Sr2Li4TiSnO8 in I-42m, No. 121, hydrogen atom occupying an oxygen lattice site (H_O); ML-r²SCAN with HSE06 band edges (remark: further charges may be stable); acceptor level (0/-) above E_v 4.3 eV
Y6SiN2 in C2/m, (101) surface; an ML model of the study of adsorption in HSE06 (starting from r²SCAN+rVV10's structures); energy of adsorption of CO from the Heyd–Scuseria–Ernzerhof (HSE06) functional -3.0 eV
zirconium selenide (ZrSe2) in P-3m1, No. 164, manganese atom occupying a zirconium lattice site (Mn_Zr); ML-r²SCAN+rVV10 with HSE06 band edges (remark: further charges may be stable); acceptor level (0/-) above E_v 0.4 eV
interface of PbZrxSn1−xO3 (x = 0.25) with BaHfxTi1−xO3 (x = 0.75), coherently strained to (001)-oriented SmScO3; an ML model of a dielectric-dependent hybrid+SOC (remark: this method failed a lab check); VBO (PbZr0.25Sn0.75O3 − BaHf0.75Ti0.25O3) 0.8 eV
Ta0.9Ge0.1O2.45/1L tungsten diselenide; ML-r²SCAN with hybrid band edges (remark: a learned potential made the glass; this method failed a lab check); CBO (Ta0.9Ge0.1O2.45 − WSe2) 0.3 eV
scandium neptunium oxide (ScNpO5) in Amm2, No. 38; ML-r²SCAN; effective mass of electrons 16 m_0
Mg7Ti10Mn7GeO36 in C2, No. 5, at a temperature of 300 K; ML-r²SCAN+U; isotopically pure κ_ph 8 W/(m K)
MnPtTeO6 in P42nm, No. 102; ML-r²SCAN+U; predicted VBM–CBM gap 0.5 eV
amorphous Si–Ba–Sc–Ta–O (15.3 at.% Si, 10.8 at.% Ba, 6.7 at.% Sc, 4.5 at.% Ta and 62.7 at.% O); an ML model of a learned potential; mass per unit volume 4.2 g/cm³
yttrium vanadium nitride (Y3VN3) in Cmcm, No. 63; ML-r²SCAN; mean κ_lat at 300 K with no phonon–isotope scattering (r2SCAN phonon BTE) 15 W/(m K)
Rh3Ga7 in Im-3m; ML-r²SCAN; resistivity ρ at 300 K 49 μΩ cm
potassium gold telluride (K2Au3Te3) in P21/c, No. 14, (10-2) slab; ML-r²SCAN; work function Φ 4.1 eV
Ge5Te6 in R-3m; ML-PBEsol; K_0 38 GPa
intermetallic ScIn2 in I41/amd, No. 141; ML-PBEsol+SOC; resistivity ρ at 300 K 25 μΩ cm
interface of InxGa1−xAs (x = 0.25) with indium arsenide, coherently strained to (001)-oriented InAs; ML-HSE06+SOC (remark: this method failed a lab check); CBO (InAs − In0.25Ga0.75As) -0.1 eV
Au2AgGa in Pmc21, (010) surface; ML-r²SCAN; work function Φ 4.6 eV
Nb3Se5I7 in P21/m, No. 11; ML-r²SCAN+rVV10; K_0 18 GPa
amorphous Si–Sc–O (23.9 at.% Si, 11.3 at.% Sc and 64.8 at.% O); ML-r²SCAN (remark: a learned potential made the glass); ΔE_f -3.1 eV atom⁻¹
intermetallic La2PtCuRu4 in Amm2, No. 38; ML-r²SCAN; K_0 138 GPa
Be2AlPN4 in I-4, No. 82, phosphorus self-interstitial (P_i), under the most favorable growth conditions for the defect; ML-r²SCAN with HSE06 band edges (remark: further charges may be stable); ΔH_f (E_F = E_VBM + E_g/2) 8.3 eV
cerium platinum rhodium selenide (CePtRhSe2) in P4/nmm, No. 129; ML-r²SCAN; predicted VBM–CBM gap 0.0 eV
Fm-3m sodium selenide (111) covered by P-3m1 hafnium disulfide (0001); ML-r²SCAN+rVV10 with HSE06 band edges; VBO (HfS2 − Na2Se) -1.2 eV
Ba2CaB2S6 in C2/m, No. 12; ML-HSE06; clamped-ion dielectric permittivity ε(∞) 4.4
Al0.6La0.4O1.5/InGaAs2; ML-r²SCAN with hybrid band edges (remark: a learned potential made the glass; this method failed a lab check); CBO (Al0.6La0.4O1.5 − InGaAs2) 3.1 eV